Crystal & Space group & Theory & Result \\
\hline
orthorhombic Hf$_{3}$Sr$_{4}$O$_{10}$ & Cmce, No. 64 & ML-HSE & clamped-ion dielectric permittivity ε(∞) 3.7 \\
rhombohedral Rb$_{2}$TiBr$_{6}$O$_{18}$ & R$\bar{3}$, No. 148 & ML-HSE & clamped-ion dielectric permittivity ε(∞) 3.2 \\
orthorhombic HfPtO$_{4}$ & Pmn2$_{1}$, No. 31 & ML-r²SCAN & clamped-ion dielectric permittivity ε(∞) 6.7 \\
Mg2VNi3Sb3 & Cc & ML-HSE06, on the structure from r²SCANh & ε$_{∞}$ (HSE06) 21 \\
SrNa2GeSe4 & P63/mmc & ML-r²SCAN & r2SCAN electronic dielectric constant 4.7 \\
hexagonal BeB$_{2}$C$_{2}$ & P6$_{3}$/mmc, No. 194 & ML-r²SCAN & r2SCAN electronic dielectric constant 8 \\
Li8CdIn6TiS16 & P2/m & ML-r²SCAN & r2SCAN electronic dielectric constant 7.0 \\
AgGaGeS4 & C2 & ML-r²SCAN and r²SCAN+rVV10 & clamped-ion dielectric permittivity ε(∞) 5.9 \\